| Compound | Space group | Case | Theory | Remark | Result |
|---|---|---|---|---|---|
| iridium arsenide (IrAs3) | Immm, orthorhombic | - | ML-r2SCAN meta-GGA | - | energy of cohesion 4.32 eV/atom |
| Bi2MoO6 | P-421m | - | ML-r²SCAN and r²SCAN+rVV10 | - | maximum polar LO phonon wavenumber 884 1/cm |
| silver copper indium sulfide (AgCuIn2S4) | I-42m, tetragonal | point defect N(S), in the growth that favours it most | ML-r²SCAN with HSE06 band edges | further charges may be stable | formation energy (charge 0, Fermi level at VBM) 3.36 eV |
| W2MoTe4Se2 | P3m1, trigonal | - | ML-r²SCAN+rVV10 | - | energy separation between the two highest valence bands 0.191 eV |
| hafnium platinum germanide (Hf3Pt4Ge4) | Immm, orthorhombic | - | ML-r2SCAN meta-GGA | - | resistivity × MFP along the best axis 42.9 ×10⁻¹⁶ Ω m² |
| Cu-Ir-Pd compound Cu12Ir2Pd25 | P4/mmm, tetragonal | - | ML-r2SCAN meta-GGA | - | 33 component of the elastic stiffness tensor in Voigt notation 222 GPa |
| CaNiP2O7 | P2_1/c, monoclinic | - | ML-r²SCAN+U | - | atomic volume 11.7 Å³ per atom |
| cesium yttrium nickel carbide (CsY4Ni3C9) | Pmn2_1, orthorhombic | - | ML-r2SCAN meta-GGA | - | 12 component of the elastic stiffness tensor in Voigt notation 48 GPa |